Estimated by a model fitted to DFT

crystal, case, method, result
rhombohedral YOF, Ti(i) in the +4 charge state, ML-r2SCAN, migration enthalpy 2.27 eV
zinc-blende ZnSe, Pd_i with charge +1, ML-estimated r2SCAN, migration barrier 0.24 eV